Surrogate-model predictions

{"formula": "Cr2AlC(0001) on an YbPd(111) substrate", "xc": "ML-r²SCAN+rVV10", "work per unit area to separate the interface into two free surfaces [J/m2]": 3.45}
{"formula": "HoTl(110) on a LaPt2(110) substrate", "xc": "ML-r²SCAN+rVV10", "work per unit area to separate the interface into two free surfaces [J/m2]": 2.87}
{"formula": "Sr3Ti2O7(001) on an AgScSe2(10-14) substrate", "xc": "ML-r²SCAN+rVV10", "work per unit area to separate the interface into two free surfaces [J/m2]": 0.86}
{"formula": "P63mc GaN(0001)A on Fm-3m Be2C(111)", "xc": "ML-r²SCAN+rVV10", "work per unit area to separate the interface into two free surfaces [J/m2]": 2.88}
{"formula": "Ca(111) on a SrGd2O4(001) substrate", "xc": "ML-r²SCAN+rVV10", "remark": "this method failed a lab check: work of separation", "work per unit area to separate the interface into two free surfaces [J/m2]": 1.33}
{"formula": "Au(110) on an IrSi(011) substrate", "xc": "ML-r²SCAN+rVV10", "work per unit area to separate the interface into two free surfaces [J/m2]": 2.34}
{"formula": "SiSe2(010) on a cubic SrZrO3(110) substrate", "xc": "ML-r²SCAN+rVV10", "work per unit area to separate the interface into two free surfaces [J/m2]": 0.36}
{"formula": "FePt(001) on a ZrNi3(10-11) substrate", "xc": "ML-r²SCAN+rVV10", "work per unit area to separate the interface into two free surfaces [J/m2]": 5.02}
{"formula": "ScSe(100) on a PtSi(011) substrate", "xc": "ML-r²SCAN+rVV10", "work per unit area to separate the interface into two free surfaces [J/m2]": 1.79}
{"formula": "Fm-3m Rb2O(111) on Fm-3m Rb2PbCl6(111)", "xc": "ML-r²SCAN+rVV10", "work per unit area to separate the interface into two free surfaces [J/m2]": 0.88}
{"formula": "C2/m TaTe2(20-1) on Pnma Ni3B(010)", "xc": "ML-r²SCAN+rVV10", "work per unit area to separate the interface into two free surfaces [J/m2]": 1.94}
{"formula": "CoPt(101) on a BaTe3(101) substrate", "xc": "ML-r²SCAN+rVV10", "remark": "this method failed a lab check: work of separation", "work per unit area to separate the interface into two free surfaces [J/m2]": 1.68}
{"formula": "Ta5N6(10-10) on a HfGe2(010) substrate", "xc": "ML-r²SCAN+rVV10", "work per unit area to separate the interface into two free surfaces [J/m2]": 3.8}
{"formula": "P4/mbm Nb3Si2(110) on F-43m BeSe(100)", "xc": "ML-r²SCAN+rVV10", "remark": "this method failed a lab check: work of separation", "work per unit area to separate the interface into two free surfaces [J/m2]": 1.76}
{"formula": "Hf(0001) on a N-terminated antiperovskite-structured Ti3AlN(001) substrate", "xc": "ML-r²SCAN+rVV10", "remark": "this method has passed no lab check, and failed one on pairs that react", "reversible work per unit area to separate the interface into two free surfaces [J/m2]": 3.71}
{"formula": "BaZrO3(110) on a Li2O(111) substrate", "xc": "ML-r²SCAN+rVV10", "work per unit area to separate the interface into two free surfaces [J/m2]": 0.48}